A fitted model's guesses for known or invented materials:

ML-r2SCAN meta-GGA run on HfCo5B2 in Immm, neutral Hf vacancy, Hf-rich finished: formation energy = 4.27 eV
ML-r2SCAN+rVV10 run on BaGe2Se5 in Fd-3m, neutral Se-site vacancy, Se-rich growth conditions finished: formation energy = 1.22 eV
ML-r2SCAN meta-GGA run on Y4ZnC2S in P-6m2, neutral C-site vacancy, C-rich growth conditions finished: formation energy = 1.18 eV
ML-r2SCAN+rVV10 run on AlAs2Te4 in R-3m, neutral Al-site vacancy, Al-rich growth conditions finished: formation energy = 0.83 eV
ML-r2SCAN meta-GGA run on LiTa3O8 in C2/c, neutral Ta vacancy, Ta-rich finished: formation energy = 14.92 eV
ML-r2SCAN meta-GGA run on TaON in P21/c, neutral N vacancy, N-rich finished: formation energy = 3.44 eV
ML-r2SCAN meta-GGA run on In(SeO4)F in C2/m, neutral In-site vacancy, In-rich growth conditions finished: formation energy = 10.92 eV
ML-r2SCAN meta-GGA run on Ba8ZrSn7O24 in I4mm, neutral Zr-site vacancy, Zr-rich growth conditions finished: formation energy = 16.14 eV
ML-r2SCAN+rVV10 run on Sb8Te2Se5S5 in R-3m, neutral Se-site vacancy, Se-rich growth conditions finished: formation energy = 1.69 eV
ML-r2SCAN meta-GGA run on Ta3MoN2 in P4mm, neutral N-site vacancy, N-rich growth conditions finished: formation energy = 2.74 eV
ML-r2SCAN meta-GGA run on UZr3N4 in R-3m, neutral N-site vacancy, N-rich growth conditions finished: formation energy = 3.79 eV
ML-r2SCAN meta-GGA run on K2Au2TiTe4 in Cmmm, neutral Au-site vacancy, Au-rich growth conditions finished: formation energy = 0.65 eV
ML-r2SCAN meta-GGA run on PbTi15S32 in P-4m2, neutral S-site vacancy, S-rich growth conditions finished: formation energy = 0.15 eV
ML-r2SCAN meta-GGA run on Ba3Fe2F12 in Pnnm, neutral F vacancy, F-rich finished: formation energy = 4.01 eV
ML-r2SCAN+rVV10 run on Pr2CoAs3 in Immm, neutral As-site vacancy, As-rich growth conditions finished: formation energy = 1.60 eV
ML-r2SCAN meta-GGA run on bcc Ag, neutral lattice vacancy, Ag-rich growth conditions finished: formation energy = 0.78 eV
ML-r2SCAN+rVV10 run on AlSn4Se6 in P1, neutral Se-site vacancy, Se-rich growth conditions finished: formation energy = 1.70 eV
ML-r2SCAN meta-GGA run on ZrW3N6 in P63/mcm, neutral N-site vacancy, N-rich growth conditions finished: formation energy = 1.35 eV
ML-r2SCAN meta-GGA run on Ba2BiSbO6 in R-3, neutral O-site vacancy, O-rich growth conditions finished: formation energy = 3.77 eV
ML-r2SCAN meta-GGA run on Sc7In(AsO4)8 in P-4m2, neutral O-site vacancy, O-rich growth conditions finished: formation energy = 2.06 eV
ML-r2SCAN meta-GGA run on TiNbCo2 in P4/mmm, neutral Co-site vacancy, Co-rich growth conditions finished: formation energy = 1.77 eV
ML-r2SCAN meta-GGA run on Mg3Sc3Ta4B4N4 in C2/m, neutral N-site vacancy, N-rich growth conditions finished: formation energy = 4.17 eV
ML-r2SCAN meta-GGA run on Sm2(SeO4)3 in C2/c, neutral Sm-site vacancy, Sm-rich growth conditions finished: formation energy = 15.45 eV
ML-r2SCAN+rVV10 run on K4BaY6S12 in C2/m, neutral S-site vacancy, S-rich growth conditions finished: formation energy = 5.06 eV